compound	functional	remark	electron barrier height [eV]
ZrGe/Ga2AsSb (001) stack	ML-r²SCAN with HSE06 band edges	this method failed a lab check	0.1
Ag3In/CdZnTe2 (110) stack	ML-r²SCAN with HSE06 band edges	this method failed a lab check	0.7
YRh5/CdZnTe2 (001) stack	ML-r²SCAN with HSE06 band edges	this method failed a lab check	0.6
MoPt2Si3/GaN (10-10) stack	ML-r²SCAN with HSE06 band edges	this method failed a lab check	0.8